Machine-learning estimates, not calculations

{"compound": "polar orthorhombic HfO2", "space_group": "No. 29", "system": "vacancy-assisted diffusion of substitutional P on O sites, +1 charge state", "method": "ML-predicted DFT (r2SCAN)", "migration barrier [eV]": 1.72}